Machine-learning estimates, not calculations

| Formula | Space group | Case | Method | Result |
|---|---|---|---|---|
| HfO2 | Pca21 | Ca occupying one Hf site directly beside Si occupying one Hf site | ML-estimated HSE06 | fixed-charge binding energy for Ca_Hf(0) + Si_Hf(0) → Ca_Hf–Si_Hf(0) 1.41 eV |
| wurtzite GaN | - | C on N's site next to Sr on Ga's site | ML-predicted HSE06 | neutral complex dissociation energy 0.84 eV |